A fitted model's guesses for possibly hypothetical materials.

| Compound | Space group | System | Functional | Remark | Result |
|---|---|---|---|---|---|
| amorphous Ge60Ni27Hf13 oxide | - | - | ML-r²SCAN | a learned potential made the glass | static dielectric constant ε_0 9.6 |
| amorphous Fe64Zr14Co12Si10 (at.%) | - | - | ML-r²SCAN | a learned potential made the glass; the modulus is about 15% above a fully relaxed glass's | E-modulus 136 GPa |
| Li (110)/CuAl2-type Mo2B (101) | - | - | ML-r2SCAN+rVV10 | this method failed a lab check | work of separation W_sep 2.42 J/m^2 |
| gallium thorium selenide (Ga6ThSe8) | Pm | - | ML-r2SCAN+D4 | - | estimated energy band gap 1.75 eV |
| iron telluride (Fe5Te4) | P4mm | (110) surface | ML-r²SCAN | - | surface energy per unit area 0.28 J/m^2 |
| BL Sb2Te2S | - | - | ML-r2SCAN+rVV10 | this method failed a lab check | ideal work of separation 0.308 J/m^2 |
| intermetallic HfTaCu4Ir4 | Pmmn | - | ML-r²SCAN | - | modulus of rigidity 88 GPa |
| Ba5Mo2N6 | P212121 | - | ML-TASK | - | estimated energy band gap 1.19 eV |